Machine-learning estimates, not calculations

| Formula | Theory | Remark | Interfacial work of separation [J/m2] |
|---|---|---|---|
| cubic BaO(100)/cubic CaSe(100) | estimated r2SCAN+rVV10 | - | 0.48 |
| B2 PrMg(110)/tetragonal Cr5B3(001) | estimated r2SCAN+rVV10 | - | 3.29 |
| P3121 GeO2(10-11) on Fm-3m TbN(100) | estimated r2SCAN+rVV10 | - | 2.11 |
| Cmcm Fe3Al2Si4(010) on F-43m CdSe(110) | estimated r2SCAN+rVV10 | this method failed a lab check: work of separation | 1.42 |
| R-3c InF3(0001) on R3m InSe(0001) | estimated r2SCAN+rVV10 | - | 0.27 |
| CrB-type NiB(110)/cubic CuI(110) | estimated r2SCAN+rVV10 | this method failed a lab check: work of separation | 1.32 |
| rock-salt InTe(100)/brownmillerite Ba2In2O5(100) | estimated r2SCAN+rVV10 | this method failed a lab check: work of separation | 2 |
| P6422 TaSi2(10-10) on Pna21 BiInO3(010) | estimated r2SCAN+rVV10 | this method failed a lab check: work of separation | 2.66 |
| I4/mcm Mo5Si3(101) on Pm-3m YbIn(111) | estimated r2SCAN+rVV10 | - | 2.78 |
| tetragonal NbAs(101)/trigonal Sc2C(10-10) | estimated r2SCAN+rVV10 | - | 2.57 |
| orthorhombic Cr3C2(100)/tetragonal AgLaOS(001) | estimated r2SCAN+rVV10 | this method failed a lab check: work of separation | 2.33 |
| orthorhombic SrSn(010)/orthorhombic Nb2C(201) | estimated r2SCAN+rVV10 | - | 1.61 |
| hexagonal NbB2(10-11)/tetragonal Ca4As2O(001) | estimated r2SCAN+rVV10 | this method failed a lab check: work of separation | 1.07 |
| trigonal SrGeTeO6(0001)/rhombohedral Fe2O3(0001) | estimated r2SCAN+rVV10 | - | 1.32 |
| Fm-3m CaO(100) on Fm-3m LaP(100) | estimated r2SCAN+rVV10 | - | 0.59 |
| hexagonal Hf2S(0001)/InSe(0001) (P63/mmc) | estimated r2SCAN+rVV10 | this method failed a lab check: work of separation | 2.56 |